Machine-learning estimates, not calculations

Crystal	Functional	Remark	Work of separation W_sep [J m⁻²]
orthorhombic Ir2Si(001) on a cubic VH2(111) substrate	ML-estimated r2SCAN+rVV10	-	2.75
tetragonal MoO2(101) on a hexagonal Co(10-10) substrate	ML-estimated r2SCAN+rVV10	-	2.16
Pm-3m ScPt3(111) on Pnna SnWO4(010)	ML-estimated r2SCAN+rVV10	this method failed a lab check: work of separation	1.64
cubic CoSi2(111) on a hexagonal Ti(10-10) substrate	ML-estimated r2SCAN+rVV10	-	4.47
TiO2-terminated cubic perovskite-type SrTiO3(001) covered by CoAl(110)	ML-estimated r2SCAN+rVV10	this method failed a lab check: a work of adhesion's change between two substrates	1.48
ferroelectric orthorhombic HfO2(100) on an orthorhombic ZnSiN2(010) substrate	ML-estimated r2SCAN+rVV10	-	3.13
P-3m1 Sc2C(01-11) on P63/mmc NiSb(10-10)	ML-estimated r2SCAN+rVV10	-	2.16
rhombohedral Bi(01-12) on an orthorhombic Ca2Si(100) substrate	ML-estimated r2SCAN+rVV10	this method failed a lab check: work of separation	1.07